Estimated by a model fitted to DFT

## film of orthorhombic OsP₂(101) on cubic IrP₃(100)
ML-predicted r²SCAN+rVV10 results
work of separation: 2.49 J/m2

## film of hexagonal La₁₀Si₈O₃(101̄0) on monoclinic NbTe₂(101̄)
ML-predicted r²SCAN+rVV10 results
work of separation: 1.11 J/m2

## film of cubic LiGa(100) on tetragonal SrHCl(001)
ML-predicted r²SCAN+rVV10 results
remark: this method failed a lab check: work of separation
work of separation: 0.27 J/m2

## rock salt-structured HfN(110) covered by Al(001)
ML-predicted r²SCAN+rVV10 results
remark: this method has passed no lab check, and failed one on pairs that react
work of separation: 3.03 J/m2

## lithiophosphate-structured Li₃PO₄(110) covered by Ir(111)
ML-predicted r²SCAN+rVV10 results
remark: this method failed a lab check: a work of adhesion's change between two substrates
work of separation: 0.71 J/m2

## film of cubic ScPt₃(100) on orthorhombic Ba₂PdF₆(100)
ML-predicted r²SCAN+rVV10 results
remark: this method failed a lab check: work of separation
work of separation: 1.55 J/m2

## film of cubic ZrMo₂(100) on hexagonal Mg(101̄0)
ML-predicted r²SCAN+rVV10 results
work of separation: 2.84 J/m2

## film of hexagonal Hf(101̄1) on monoclinic SrGa₄O₇(110)
ML-predicted r²SCAN+rVV10 results
remark: this method failed a lab check: work of separation
work of separation: 3.02 J/m2

## Pm-3m ScAl3(110) on R-3m BaGeF6(11-20)
ML-predicted r²SCAN+rVV10 results
remark: this method failed a lab check: work of separation
work of separation: 0.59 J/m2

## film of tetragonal Nb₅Se₄(100) on rhombohedral Ga₂O₃(011̄2)
ML-predicted r²SCAN+rVV10 results
remark: this method failed a lab check: work of separation
work of separation: 0.76 J/m2

## film of tetragonal Sn(101) on cubic BeS(111)B
ML-predicted r²SCAN+rVV10 results
remark: this method failed a lab check: work of separation
work of separation: 0.83 J/m2

## film of hexagonal C(0001) on trigonal MgO₂H₂(0001)
ML-predicted r²SCAN+rVV10 results
remark: this method failed a lab check: work of separation
work of separation: 0.26 J/m2

## film of tetragonal NbP(101) on cubic AgBr(110)
ML-predicted r²SCAN+rVV10 results
remark: this method failed a lab check: work of separation
work of separation: 1.5 J/m2

## film of trigonal V₆C₅(0001) on cubic ZrRu(111)
ML-predicted r²SCAN+rVV10 results
work of separation: 4.45 J/m2

## film of cubic MgSe(100) on orthorhombic Bi₂S₃(100)
ML-predicted r²SCAN+rVV10 results
work of separation: 0.44 J/m2

## film of orthorhombic Nb₅B₆(010) on tetragonal Ir₃Si(001)
ML-predicted r²SCAN+rVV10 results
work of separation: 5.53 J/m2

## film of tetragonal Sn(110) on cubic HoHg(110)
ML-predicted r²SCAN+rVV10 results
work of separation: 1.84 J/m2

## film of cubic PrHg(110) on tetragonal CaGeN₂(110)
ML-predicted r²SCAN+rVV10 results
remark: this method failed a lab check: work of separation
work of separation: 1.94 J/m2

## film of orthorhombic Y₃Ge₅(001) on orthorhombic SrHfO₃(010)
ML-predicted r²SCAN+rVV10 results
remark: this method failed a lab check: work of separation
work of separation: 1.15 J/m2

## FeB-structured TiSi(210) covered by Re(0001)
ML-predicted r²SCAN+rVV10 results
remark: this method has passed no lab check, and failed one on pairs that react
work of separation: 4.23 J/m2

## film of orthorhombic ScGe₂(010) on monoclinic Cu₆Sn₅(001)
ML-predicted r²SCAN+rVV10 results
work of separation: 2.03 J/m2

## film of monoclinic BiO₂(100) on 4H SiC(112̄0)
ML-predicted r²SCAN+rVV10 results
work of separation: 2.14 J/m2

## film of orthorhombic V₂B₃(010) on tetragonal RuO₂(110)
ML-predicted r²SCAN+rVV10 results
work of separation: 5.17 J/m2

## film of tetragonal MoSi₂(110) on cubic TmMg(100)
ML-predicted r²SCAN+rVV10 results
work of separation: 3.22 J/m2